ML estimates for materials that may not exist (not calculations).

[ML-r²SCAN+D3] amorphous Ge31Al10Se38Te21 (remark: a learned potential made the glass): predicted E_gap (excl. tail states) = 1.39 eV
[ML-r²SCAN+rVV10 with HSE06 band edges] Rh(001) on top of X2 oxyorthosilicate-structured Y2SiO5(−111): Schottky barrier to the conduction band = 3.35 eV
[ML-r²SCAN+rVV10 with HSE06 band edges] V3B2(201) on top of RhF3(01-12) (remark: this method failed a lab check): Schottky barrier to the conduction band = 1.47 eV
[ML-r²SCAN+rVV10 with HSE06 band edges] MgZnSe2 (R3m), As on Se's site, in the growth that favours it most (remark: further charges may be stable): formation energy for EF in the middle of the band gap = 0.97 eV
[ML-r²SCAN] Sc3CoGa2Al3 (#189): heat of formation = -0.66 eV/atom
[ML-HSEsol] NaCa2Mg2InBi8Te18 (#160): heat of formation = -0.59 eV/atom
[ML-r²SCAN+rVV10 with HSE06 band edges] GaTe monolayer/Ir(100) interface (remark: this method failed a lab check): Schottky barrier to the conduction band = 0.92 eV
[ML-r²SCAN] Sr2ScNb2RhO12 (#149) (remark: without LO-TO splitting): highest phonon wavenumber at q = 0 (without LO–TO splitting) = 752 cm⁻¹
[ML-r²SCAN] Cd2GeSiP4 (#82), V_P⁰ defect, P-rich: E_f = 2.48 eV
[an ML model of a dielectric-dependent hybrid + SOC] PbSn0.75Hf0.25O3/AgTaO3 on a (001) SrTiO3 substrate (remark: this method failed a lab check): valence band lineup (first layer measured from the second layer) = 0.06 eV
[ML-r²SCAN] melt-quenched amorphous Zn0.67La0.2Ta0.13O1.295 (remark: a learned potential made the glass): static dielectric constant = 17.8
[ML-HSE06 + SOC] Al0.8125In0.1875P/GaP0.6875As0.3125 on a (001) AlAs0.6875P0.3125 substrate (remark: this method failed a lab check): conduction band lineup (second layer measured from the first layer) = 0.36 eV
[ML-r²SCAN] YAl3S6 (P21/m), at 300 K: lattice contribution to thermal conductivity in the isotopically pure limit = 2.85 W m⁻¹ K⁻¹
[ML-r²SCAN] NaFe(SeO4)2 (#82): total (electronic + ionic) dielectric constant = 10.8
[ML-DD-RSH-CAM] MgAl2GeO6 (#148), Li_Al defect (remark: further charges may be stable): E(0/−) - E_VBM = 2.79 eV
[ML-r²SCAN] amorphous SiO2/HfO2 with an oxide layer of 75% Sm and 25% Sc (remark: a learned potential made the glass; this method failed a lab check; the HfO2 is largely crystalline): ΔVth = -0.424 V
[ML-r²SCAN] NaMnO4 (#14): G-modulus = 11.5 GPa
[ML-r²SCAN+rVV10] melt-quenched amorphous Zr0.52Sr0.48O1.52 (remark: a learned potential made the glass): volumetric mass density = 4.85 g/cc
[ML-r²SCAN+rVV10] Cu2ZnGeSe4(103) covered by TiSe2(0001) (remark: this method failed a lab check): separation work = 0.31 J/m²
[ML-GGA-PBEsol] Ca4PdSn3 (#123): heat of formation = -0.65 eV/atom
[ML-r²SCAN] Ra2IrO5 (#62), (001) surface plane: energy of chlorine adsorption with the regularized-restored SCAN (r²SCAN) functional = -0.22 eV
[ML-r²SCAN+rVV10] Si(110) covered by Zr5Al3C(10-10), coincidence cell 2 (remark: this method failed a lab check): separation work = 2.87 J/m²
[ML-HSE] La2ONBr (C2/m): predicted band gap = 3.01 eV
[ML-r²SCAN+rVV10] melt-quenched amorphous Si0.32P0.31Hf0.29Ti0.08O2.155 (remark: a learned potential made the glass): formation energy per atom (E_form) = -3.02 eV/atom